Estimated by a model fitted to DFT

ML-predicted hybrid DFT (HSE06) gives Te on O's site next to interstitial Li in beta-Ga2O3 in C2/m a pair binding energy for Fermi level in the middle of the gap (isolated defects minus complex) of 0.2 eV.
ML-hybrid DFT (HSE06) predicts that As on O's site next to Sc on Hf's site in HfO2 in Pca21 has a pair binding energy for As_O^{+1} + Sc_Hf^{-1} -> (As_O-Sc_Hf)^{0} (isolated defects minus complex) of 0.54 eV.
ML-hybrid DFT (HSE06) predicts that the N–Ta complex (N_O–Ta_La) in hexagonal La2O3 has a pair binding energy for N_O^{-1} + Ta_La^{+1} -> (N_O-Ta_La)^{0} (isolated defects minus complex) of 0.71 eV.
surrogate DFT (r2SCAN) gives Lu migration by the interstitial mechanism in Si in Fd-3m (diamond-cubic, charge +1) a migration barrier of 1.7 eV.
ML-predicted hybrid DFT (HSE06) predicts that the Cu–F complex (Cu_i–F_i) in corundum (Al2O3) has a pair binding energy for Cu_i^{+3} + F_i^{0} -> (Cu_i-F_i)^{+3} (isolated defects minus complex) of 0.31 eV.
ML-predicted hybrid DFT (HSE06) predicts that interstitial Pt diffusion in rutile TiO2 in P4_2/mnm (+4 charge state) has a migration barrier of 1.73 eV.
ML-predicted hybrid DFT (HSE06) predicts that the Sn–Sr complex (Sn_Zn–Sr_Zn) in zincite (ZnO) has a pair binding energy for neutral pair from neutral constituents (isolated defects minus complex) of -0.03 eV.
surrogate hybrid DFT (HSE06) gives O on C's site next to interstitial Li in C in Fd-3m (remark: shallow levels aren't counted) a (+2/+1) thermodynamic transition level above the valence band edge of 0.21 eV.
ML-estimated hybrid DFT (HSE06) gives the Cd–Mg complex (Cd_W–Mg_W) in 2H-WSe2 in P6_3/mmc (remark: shallow levels aren't counted) a (0/-1) thermodynamic transition level above the valence band edge of 0.52 eV.
ML-predicted hybrid DFT (HSE06) predicts that the Ni–F complex (Ni_Ge–F_i) in zinc blende Si0.5Ge0.5 (alloy with ordered site occupancy) (remark: shallow levels aren't counted) has a (+1/0) thermodynamic transition level above the valence band edge of 0.29 eV.
ML-predicted hybrid DFT (HSE06) predicts that the F–Te complex (F_Sb–Te_Sb) in zinc blende GaSb has a pair binding energy for F_Sb^{-2} + Te_Sb^{+1} -> (F_Sb-Te_Sb)^{-1} (isolated defects minus complex) of 0.82 eV.
ML-hybrid DFT (HSE06) gives Ca on Si's site next to interstitial H in beta-Si3N4 in P63/m (remark: shallow levels aren't counted) a (0/-1) thermodynamic transition level above the valence band edge of 1.12 eV.
surrogate hybrid DFT (HSE06) gives the N–Ta complex (N_As–Ta_Ga) in zinc blende GaAs (remark: shallow levels aren't counted) a (+1/0) thermodynamic transition level above the valence band edge of 0.66 eV.
ML-predicted hybrid DFT (HSE06) gives the La–Ta complex (La_Ga–Ta_Ga) in hexagonal GaN a pair binding energy for La_Ga^{0} + Ta_Ga^{+1} -> (La_Ga-Ta_Ga)^{+1} (isolated defects minus complex) of 0.28 eV.
surrogate hybrid DFT (HSE06) gives the Se–Si complex (Se_N–Si_N) in wurtzite AlN in P6_3mc a pair binding energy for neutral pair from neutral constituents (isolated defects minus complex) of 3.44 eV.
ML-hybrid DFT (HSE06) predicts that O on Si's site next to a vacancy of O in alpha-quartz SiO2 in P3221 (remark: shallow levels aren't counted) has a (-1/-2) thermodynamic transition level below the conduction band edge of 1.45 eV.
surrogate hybrid DFT (HSE06) predicts that the Cd–vacancy complex (Cd_Zr–V_O) in ordered Hf0.5Zr0.5O2 in Pc (alloy with ordered site occupancy) has a pair binding energy for Cd_Zr^{-2} + V_O^{0} -> (Cd_Zr-V_O)^{-2} (isolated defects minus complex) of 1.05 eV.
surrogate hybrid DFT (HSE06) gives the Be–Te complex (Be_Si–Te_Si) in 4H-SiC in P6_3mc a pair binding energy for Fermi level at the valence band maximum (isolated defects minus complex) of 0.82 eV.
surrogate DFT (r2SCAN) gives interstitial Co diffusion in rutile SnO2 in P4_2/mnm (neutral) a migration barrier of 0.24 eV.
ML-estimated hybrid DFT (HSE06) predicts that the Mo–P complex (Mo_Ga–P_i) in zinc blende GaP (remark: shallow levels aren't counted) has a (+1/0) thermodynamic transition level above the valence band edge of 0.71 eV.
ML-hybrid DFT (HSE06) predicts that the Y–H complex (Y_B–H_i) in h-BN in P6_3/mmc (remark: shallow levels aren't counted) has a (+1/-1) thermodynamic transition level above the valence band edge of 3.45 eV.
ML-hybrid DFT (HSE06) predicts that Ca on Sr's site next to N on O's site in tetragonal SrTiO3 in I4/mcm (remark: shallow levels aren't counted) has a (+3/+2) thermodynamic transition level below the conduction band edge of 1.88 eV.
ML-hybrid DFT (HSE06) predicts that the Al–Ba complex (Al_Zr–Ba_Zr) in monoclinic ZrO2 has a pair binding energy for Al_Zr^{-1} + Ba_Zr^{-2} -> (Al_Zr-Ba_Zr)^{-3} (isolated defects minus complex) of 0.57 eV.
ML-estimated hybrid DFT (HSE06) gives interstitial F diffusion in diamond-cubic Ge in Fd-3m (+1 charge state) a migration barrier of 1.59 eV.